compound & symmetry & functional & remark & highest Γ-point phonon frequency [cm-1] \\
\hline
Li$_2$EuWO$_5$ & P4$_2$nm & ML-r2SCANh & without LO-TO splitting & 853 \\
MgSnF$_4$ & C2/c & ML-r2SCAN+rVV10 & without LO-TO splitting & 498 \\
Ba$_2$GeTe$_2$O$_2$ & P2$_1$/m & ML-r2SCAN+rVV10 & without LO-TO splitting & 625 \\
Cs$_2$CoTe$_2$ & Ibam & ML-r2SCAN+rVV10 & without LO-TO splitting & 196 \\
Zr$_3$In$_3$SnS$_8$ & R$\bar{3}$m & ML-r2SCAN+rVV10 & without LO-TO splitting & 306 \\
Li2BeBr4 & Pnma & ML-r2SCAN & without LO-TO splitting & 527 \\
ThCoCuAsO & Cmme & ML-r2SCAN & without LO-TO splitting & 451 \\
TaAsO$_4$ & P2$_1$/m & ML-r2SCAN+rVV10 & without LO-TO splitting & 942 \\
CaZnSeS & R3m & ML-r2SCAN & without LO-TO splitting & 306 \\
K$_2$VAsPO$_8$ & P6$_3$/m & ML-r2SCAN+U & without LO-TO splitting & 1141 \\
HfCdCo$_2$O$_6$ & Cm & ML-r2SCAN & without LO-TO splitting & 723 \\
Hf6Au7Cu16 & Fm-3m & ML-r2SCAN & without LO-TO splitting & 246 \\
LaBTe$_2$Ru$_2$O$_{12}$ & Cm & ML-HSE06 & without LO-TO splitting & 1043 \\
KFe$_2$Cl$_7$ & Pna2$_1$ & ML-r2SCAN+rVV10 & without LO-TO splitting & 402 \\
Pb$_2$MnO$_3$ & P4$_1$2$_1$2 & ML-PBEsol+U & without LO-TO splitting & 573 \\
SrNiCoF$_6$ & P2$_1$ & ML-r2SCAN+U & without LO-TO splitting & 493 \\